Estimated by a model fitted to DFT

Compound & Symmetry & Case & Functional & Binding energy of the neutral pair [eV] \\
\hline
monoclinic HfO2 & P21/c & fluorine in place of one oxygen atom beside substitutional arsenic on the oxygen sublattice & surrogate HSE06 & 3.71 \\